The following values are all machine-learning estimates of the named functional's results, rather than calculations or measurements. Some random noise has been added.

Note that the ML-estimated r2SCAN+rVV10 impurity-modified work of separation for AgMg(110) on N-ended Ta2N(11-21) (ε-Fe2N structure) with S at 6.9 atoms per nm² where the two meet (remark: this method has passed no lab check, and failed one on pairs that react) is 1.44 J/m2.
The pairwise binding energy for Mg at a site normally held by W and S at a site normally held by Se on neighbouring sites in monolayer WSe2 (remark: all defects neutral), according to ML-estimated HSE06, is 0.8 eV.
We consider Mo(110)/Mo-ended SrMoO3(001) (cubic perovskite structure) with Zr at a coverage of 0.78 ML between film and substrate (remark: this method has passed no lab check, and failed one on pairs that react), for which the ML-estimated r2SCAN+rVV10 work of separation (relaxed, with the impurity staying on whichever surface gives the lower energy) is about 3.3 J/m².
The relaxed work of separation (cost per unit area of detaching the film, with the impurity on the more favourable face) obtained with ML-estimated r2SCAN for molybdenum disilicide-type MoSi2(001) coated with NiAl(110), with F at a dose of 1.3e15 cm^-2 at the boundary (remark: not checked against measurements) is about 0.71 J/m².
What does ML-estimated r2SCAN+rVV10 give for the relaxed separation work (lower of the values for leaving the impurity on the film or on the substrate) of the TiN(001)/HfO2(100) (polar orthorhombic hafnia structure) junction incorporating N impurities at 1.2e15 cm⁻² (remark: this method failed a lab check: a work of adhesion's change between two substrates)? about 0.4 J/m².
With exchange and correlation described by ML-estimated HSE06, the neutral-state binding energy for an extra B atom between lattice sites as a nearest neighbour of Ag at an interstitial site in hexagonal La2O3 is 2.0 eV.
Entry for an extra Au atom on the monolayer immediately neighbouring one Zr atom adsorbed on the sheet in monolayer MoSe2: ML-estimated HSE06 association energy (energy released on pairing, with all species neutral) = 2.15 eV.
The ML-estimated HSE06 neutral binding energy (referenced to the two isolated neutral defects, positive if pairing is favoured) for Si (Fd-3m) containing substitutional Ta and an interstitial vanadium atom as nearest neighbours is 1.6 eV.
We report the ML-estimated r2SCAN+rVV10 separation energy per unit area (after relaxation, impurity kept on the side that minimizes the energy) for a layer of Mo(110) on a substrate of TaN-ended Ta2N(11-21) (ε-Fe2N structure) with H at 0.31 monolayer coverage sandwiched between them (remark: this method has passed no lab check, and failed one on pairs that react) as about 3.9 J/m2.
ML-estimated r2SCAN segregation energy (energy change on moving the dopant from inside the semiconductor to its most stable interface site) for the La5Si3 (relaxed from COD 1531377)/Si(001) heterointerface hosting interstitial N (remark: an idealized interface): -2.7 eV.
For reference, the ML-estimated r2SCAN interfacial segregation energy for the Ga-on-Si substitution at the interface that Si(111) forms with Mo (bcc) (remark: an idealized interface) is -1.3 eV.
The ML-estimated r2SCAN+rVV10 prediction for the separation energy per unit area (after relaxation, impurity kept on the side that minimizes the energy) of the interface between NiAl(110) and γ-LiAlO2-type LiAlO2(100) containing Ti at 1/2 monolayer coverage (remark: this method failed a lab check: a work of adhesion's change between two substrates) is about 1.2 J/m2.
Estimated pair binding energy for a complex of one Re atom in place of a host Si atom and the La-on-Si substitution at nearest-neighbour separation in SiGe, ordered as zinc blende (the real alloy is random) (remark: all defects neutral) (ML-estimated HSE06): about 1.07 eV.
Within ML-estimated r2SCAN, the best-site segregation energy (interface minus semiconductor interior) for an interface between VRh and Ge(001) containing a substitutional S atom (remark: an idealized interface) comes to -1.75 eV.
ML-estimated r2SCAN predicts the interface segregation energy for interstitial W at the interface of Si(110) with an overlayer of Ni3Ge (remark: an idealized interface) to be -2.2 eV.
With exchange and correlation described by ML-estimated HSE06, the binding energy (cost of moving the two defects far apart, all species neutral) for one P atom in place of a host O atom and B at an interstitial site on neighbouring sites in tetragonal SrTiO3 is about 3.2 eV.
Question: For Ca(111) in contact with TiN(110) (rock salt structure) across an interface containing H at an areal density of 5.9 nm^-2 (remark: this method has passed no lab check, and failed one on pairs that react), what is the relaxed adhesion energy (work per area to split the interface, minimized over which surface keeps the impurity) in ML-estimated r2SCAN+rVV10? Answer: about 2.7 J/m2.
This section concerns Al at an interstitial site adjacent to an interstitial Cr atom in Hf0.5Zr0.5O2 in hafnia's polar orthorhombic form, with Hf and Zr in alternate (001) planes, whose binding energy (energy released when two neutral defects form a neutral pair) in ML-estimated HSE06 is about -0.1 eV.
